Estimates, from a fitted model

Columns: ML-estimated band gap [eV]; ML-estimated Young's modulus [GPa]
I-42m SrNb0.15Ir3.85In2Ge4, 0.24 159
LaP₀.₉As₀.₁Se₂O₂, 2.75 57
barium zirconium selenide, 1.08 67
Cd0.96Zn0.04S, 2.46 49.3
P-1 ScAgI4O12, 3.22 51
ZnIn₂S₃.₁₂Se₀.₈₈, 2.51 54
hafnium zirconium titanium nitride Hf₁.₆ZrTi₀.₄N₄, 1.45 351
Pna21 CsGePO5, 5.59 97
CsCe₀.₀₃Er₀.₉₇ZnSe₃, 2.50 40.5
SiF₃.₉₇H₀.₀₃, 11.89 19.7
Ag₀.₇Cu₃.₃Gd₄K₂S₉, 1.97 74
Pr(DyS₂)₃, 2.29 92
K₂CdSi₂S₆, 3.33 32.9
CsSmSn₀.₉₆Pb₀.₀₄Se₄, 1.91 29.6
AgMn0.1Zn1.9AlS4, 3.14 73
K0.6Li0.4YbP4O12, 4.11 80